Estimates, from a fitted model

For each compound: ML-estimated enthalpy of formation [eV/atom]; ML-estimated Young modulus [GPa]
NaHCl2: -1.4 20
Mn4Ga: -0.15 170
YbRu2: -0.26 130
In2Co7: 0.02 140
Lu5Sn4: -0.73 100
LaH2.465F0.435: -1.2 100
CuC3: 0.52 130
Ce2Sm3P5: -1.7 120
SmS3: -1.6 75
P-42m AgAl5Te8: -0.56 44
MgCd2S3: -1.1 49
HfSb: -0.73 140
CaHF: -2.5 100
rhombohedral Fe2I6 (R-3c, no. 167): -0.31 22
Ge2H6S: 0.01 15
Ru2S3: -0.56 220